Estimates for ideal, clean interfaces

Task: estimate the ML-estimated r2SCAN+rVV10 result for cubic Au (111) grown on cubic RuAl (110).
Answer: ideal work of separation 3.08 J m-2

Task: estimate the ML-estimated r2SCAN+rVV10 result for hexagonal NiAs (101̄0) grown on orthorhombic SrCaSi (100) (remark: this method failed a lab check: work of separation).
Answer: ideal work of separation 1.74 J m-2

Task: estimate the ML-estimated r2SCAN+rVV10 result for hexagonal AlN (0001)B grown on orthorhombic ZnGeN₂ (100).
Answer: ideal work of separation 3.17 J m-2

Q: What does ML-estimated r2SCAN+rVV10 give for rhombohedral BaSnF₆ (101̄0) grown on orthorhombic ZnSiN₂ (010)?
A: The ideal work of separation is 1.65 J m-2.

Task: estimate the ML-estimated r2SCAN+rVV10 result for hexagonal TiB₂ (101̄2) grown on cubic ZnGa₂O₄ (100) (remark: this method failed a lab check: work of separation).
Answer: ideal work of separation 3.82 J m-2

Task: estimate the ML-estimated r2SCAN+rVV10 result for cubic ZnS (110) grown on orthorhombic La₃TaO₇ (001).
Answer: ideal work of separation 1.12 J m-2

Task: estimate the ML-estimated r2SCAN+rVV10 result for hexagonal Ti₃Al (202̄1) grown on cubic Ag (110).
Answer: ideal work of separation 2.73 J m-2

Q: What does ML-estimated r2SCAN+rVV10 give for cubic Mg₂Si (110) grown on rhombohedral KLaO₂ (0001)?
A: The ideal work of separation is 0.25 J m-2.